# Machine-learning estimates for real and hypothetical materials (not first-principles results)

formula  symmetry  case  theory  result
Ru(0001) deposited on CaO(110)  -  -  ML-r2SCAN+rVV10 with HSE06 band edges  ΦBn 2.23 eV
triclinic C14H10N2NiO4Mo4  P-1, triclinic  -  ML-r2SCAN+rVV10  compression modulus 26.5 GPa
rhombohedral ScNi7Bi9P  R3m, rhombohedral  neutral V_Sc, Sc-rich limit  ML-r²SCAN  E_form 2.64 eV
hexagonal In  P6_3/mmc, hexagonal  dilute Sn impurity  ML-r²SCAN  E_sol relative to the pure solute element 0.42 eV